Estimates for ideal, clean interfaces

crystal; theory; remark; W_sep [J m⁻²]
CuGaO2(01-12) (R-3m)/Cu2CdGeTe4(001) (I-42m); estimated r2SCAN+rVV10; -; 0.66
TmTl(111) (Pm-3m)/PrN(100) (Fm-3m); estimated r2SCAN+rVV10; this method failed a lab check: work of separation; 1.38
I-4 Zr3Te(100) on P42/n Hf3Ge(100); estimated r2SCAN+rVV10; -; 3.46
P-3m1 Pr2O3(01-11) on I41/a CaZnF4(112); estimated r2SCAN+rVV10; -; 1.44
I4/mcm Cr5B3(101) on I4/mcm Mo2B(001); estimated r2SCAN+rVV10; -; 6.24
LaBi(100) (Fm-3m)/TiRe(100) (Pm-3m); estimated r2SCAN+rVV10; -; 2.32
TaMoN(001) (P4/nmm)/Ti2O3(11-20) (R-3c); estimated r2SCAN+rVV10; -; 1.96
YAg(100) (Pm-3m)/SrWO4(001) (I4_1/a); estimated r2SCAN+rVV10; this method failed a lab check: work of separation; 1.51